Properties predicted by machine learning for known or invented materials (not calculations).

According to ML-r2SCAN+U, the (110) facet of cubic radium iron tantalum oxide Ra₂FeTaO₆ [Fm-3m, no. 225] has an estimated band gap at the surface of 1.89 eV.
At the ML-r²SCAN level, the (1-10) facet of triclinic copper tin oxide Cu₂SnO₄ [P-1, no. 2] shows an estimated band gap at the surface of 0.37 eV.
According to ML-r2SCAN+rVV10, the (010) surface of C5H10N7KO2 [P-1] has an estimated band gap at the surface of 5.16 eV.
At the ML-r2SCAN+U level, the (311) facet of orthorhombic Sr₄MnSbO₈ [Cmmm, no. 65] shows an estimated band gap at the surface of 0.76 eV.
At the ML-r²SCAN level, the (0001) surface of CuRhO2 [R-3m] shows an estimated band gap at the surface of 0.16 eV.
According to ML-r2SCAN+rVV10, the (11-1) facet of monoclinic Cs₃LuAs₂S₈ [C2/c, no. 15] has an estimated band gap at the surface of 1.94 eV.
At the ML-r²SCAN level, the (010) facet of monoclinic SrCO₃ (strontium carbonate) [P2₁/c, no. 14] shows an estimated band gap at the surface of 4.74 eV.
At the ML-r²SCAN level, the (100) surface of RbK(OH)2 [P21] shows an estimated band gap at the surface of 3.70 eV.
At the ML-r²SCAN level, the (100) surface of Ba4Sr5Ga6S18 [P21] shows an estimated band gap at the surface of 2.61 eV.
According to ML-r²SCAN, the (100) facet of monoclinic potassium gallium chromium oxide KGaCr₂O₈ [C2/m, no. 12] has an estimated band gap at the surface of 2.03 eV.
According to ML-r2SCAN+rVV10, the (10-11) surface of Rb3Ce3ZrS8 [R-3m] has an estimated band gap at the surface of 0.39 eV.
At the ML-r2SCAN+rVV10 level, the (010) facet of orthorhombic gold gallium telluride AuGaTe₂ [Ibam, no. 72] shows an estimated band gap at the surface of 0.49 eV.